Estimated by a model fitted to DFT

Q: What does ML-estimated HSE06 give for a complex of Fe at a Si site and S in place of one O atom in α-quartz SiO2 (remark: shallow levels aren't counted)?
A: The +2/+1 charge-state transition energy above the VBM is 0.92 eV.

Q: What does ML-HSE06 give for P on O's site next to Sr on Hf's site in monoclinic HfO2 [P21/c] (remark: shallow levels aren't counted)?
A: The energy of the +5/+3 transition above the valence band top is 1.34 eV.

Task: estimate the estimated HSE06 result for an empty O lattice site next to Ag at a site normally held by Hf in hafnon (HfSiO4) (remark: shallow levels aren't counted).
Answer: 0/-1 ionization level above the VBM 1.48 eV

Q: What does estimated HSE06 give for N on O's site next to interstitial Cu in wurtzite ZnO [P63mc] (remark: shallow levels aren't counted)?
A: The E(+2/+1) − E_VBM is 0.38 eV.

Q: What does estimated HSE06 give for a Fe atom occupying a Ga site next to a Na_Ga substitution in wurtzite GaN (remark: shallow levels aren't counted)?
A: The transition level above valence band (-1/-2) is 1.32 eV.

Q: What does estimated HSE06 give for Ga on Hf's site next to interstitial Be in HfZrO4 [Pc] (an ordered alloy) (remark: shallow levels aren't counted)?
A: The location of ε(+1/-1) above the valence band edge is 4.54 eV.

Q: What does estimated HSE06 give for substitutional hafnium on the aluminum sublattice next to a tantalum atom occupying an aluminum site in alpha-Al2O3 [R-3c] (remark: shallow levels aren't counted)?
A: The location of ε(+1/0) above the valence band edge is 6.16 eV.

Q: What does estimated HSE06 give for Y substituting for In paired with the C-on-P substitution at nearest-neighbour distance in zinc-blende InP (remark: shallow levels aren't counted)?
A: The ε(0/-1) referenced to the valence band edge is 0.06 eV.